NaCl(110) [Fm-3m]/SiO2(10-11) [P3221], fit 2 by ML-r²SCAN+rVV10 (remark: this method failed a lab check) => interfacial work of separation 1.4 J/m^2
RbO(011) [Immm]/LaAlO3(100) [Pm-3m], fit 2 by ML-r²SCAN+rVV10 (remark: this method failed a lab check) => interfacial work of separation 0.9 J/m^2
CaAg(001) [Cmcm]/BiPO4(10-10) [P3121] by ML-r²SCAN+rVV10 (remark: this method failed a lab check) => interfacial work of separation 1.9 J/m^2
YB2(10-11) [P6/mmm]/GeO2(100) [P42/mnm] by ML-r²SCAN+rVV10 (remark: this method failed a lab check) => interfacial work of separation 2.6 J/m^2
CoPt(001) [P4/mmm]/ZnS(110) [F-43m] by ML-r²SCAN+rVV10 (remark: this method failed a lab check) => interfacial work of separation 1.8 J/m^2
NaTmS2(10-14) [R-3m]/CdS(100) [F-43m], fit 2 by ML-r²SCAN+rVV10 (remark: this method failed a lab check) => interfacial work of separation 0.8 J/m^2
PdHg(101) [P4/mmm]/SrO(100) [Fm-3m] by ML-r²SCAN+rVV10 (remark: this method failed a lab check) => interfacial work of separation 0.8 J/m^2
AlInAs2(100) [P-4m2] [zincblende (110)]/LaOF(001) [P4/nmm] by ML-r²SCAN+rVV10 (remark: this method failed a lab check) => interfacial work of separation 1.5 J/m^2
CdSiAs2(101) [I-42d]/SrZrN2(10-14) [R-3m], fit 2 by ML-r²SCAN+rVV10 (remark: this method failed a lab check) => interfacial work of separation 0.8 J/m^2
BeTe(110) [F-43m]/InS(010) [Pnnm] by ML-r²SCAN+rVV10 (remark: this method failed a lab check) => interfacial work of separation 0.9 J/m^2
SiO2(001) [I-42d]/V3Si(100) [Pm-3n] by ML-r²SCAN+rVV10 (remark: this method failed a lab check) => interfacial work of separation 2.9 J/m^2
BaSnO3(110) [Pm-3m]/AlGaAs2(100) [P-4m2] [zincblende (110)] by ML-r²SCAN+rVV10 (remark: this method failed a lab check) => interfacial work of separation 2.0 J/m^2
Pmmn Cu3Sn(100) on P63/mmc MoTe2(0001) by ML-r²SCAN+rVV10 (remark: this method failed a lab check) => interfacial work of separation 0.5 J/m^2
Pm-3m Ti3InN(110) on Fm-3m VN(100), fit 2 by ML-r²SCAN+rVV10 (remark: this method failed a lab check) => interfacial work of separation 3.6 J/m^2
Ir3Si(001) [I4/mcm]/Sr3SnO(100) [Pm-3m] by ML-r²SCAN+rVV10 (remark: this method failed a lab check) => interfacial work of separation 2.7 J/m^2
WP2(010) [Cmc21]/La2Sn2O7(100) [Fd-3m] by ML-r²SCAN+rVV10 (remark: this method failed a lab check) => interfacial work of separation 1.5 J/m^2
SiO2(101) [P41212]/Al(111) [Fm-3m], fit 2 by ML-r²SCAN+rVV10 (remark: this method failed a lab check) => interfacial work of separation 2.0 J/m^2
F-43m ZnSe(100) on R-3c LaAlO3(11-20) by ML-r²SCAN+rVV10 (remark: this method failed a lab check) => interfacial work of separation 0.9 J/m^2
Fm-3m ZrO2(111) on I-42d CuInSe2(110) by ML-r²SCAN+rVV10 (remark: this method failed a lab check) => interfacial work of separation 0.6 J/m^2
KMgF3(110) [Pm-3m]/BaS(100) [Fm-3m] by ML-r²SCAN+rVV10 (remark: this method failed a lab check) => interfacial work of separation 0.4 J/m^2
P4/nmm LaOF(100) on P63/mmc YSF(10-10), fit 3 by ML-r²SCAN+rVV10 (remark: this method failed a lab check) => interfacial work of separation 0.7 J/m^2
BaBr2(101) [Pnma]/B6P(0001) [R-3m] by ML-r²SCAN+rVV10 (remark: this method failed a lab check) => interfacial work of separation 0.8 J/m^2
YMg(110) [Pm-3m]/TiO2(110) [P42/mnm] by ML-r²SCAN+rVV10 (remark: this method failed a lab check) => interfacial work of separation 2.8 J/m^2
Fm-3m SrTe(100) on F-43m GaN(110), fit 2 by ML-r²SCAN+rVV10 (remark: this method failed a lab check) => interfacial work of separation 0.7 J/m^2
Al(100) [Fm-3m]/Sr2TiO4(001) [I4/mmm], fit 2 by ML-r²SCAN+rVV10 (remark: this method failed a lab check) => interfacial work of separation 1.1 J/m^2
Fm-3m Pd(111) on P6/mmm YB2(10-11) by ML-r²SCAN+rVV10 (remark: this method failed a lab check) => interfacial work of separation 3.9 J/m^2
MgCl2(0001) [P-3m1]/PbTe(110) [Fm-3m] by ML-r²SCAN+rVV10 (remark: this method failed a lab check) => interfacial work of separation 0.2 J/m^2
PtCoO2(0001) [R-3m]/HfSiO4(110) [I41/amd] by ML-r²SCAN+rVV10 (remark: this method failed a lab check) => interfacial work of separation 2.4 J/m^2
TaTe2(20-1) [C2/m]/ZnSnP2(100) [I-42d] by ML-r²SCAN+rVV10 (remark: this method failed a lab check) => interfacial work of separation 0.3 J/m^2
TiW(110) [Fd-3m] [bcc (110)]/Sr2Zr3O8(0001) [R-3m] by ML-r²SCAN+rVV10 (remark: this method failed a lab check) => interfacial work of separation 1.1 J/m^2
MgO(100) [Fm-3m]/Tb(10-11) [P63/mmc] by ML-r²SCAN+rVV10 (remark: this method failed a lab check) => interfacial work of separation 1.2 J/m^2
ZrN(100) [Fm-3m]/IrGe(011) [Pnma] by ML-r²SCAN+rVV10 (remark: this method failed a lab check) => interfacial work of separation 2.3 J/m^2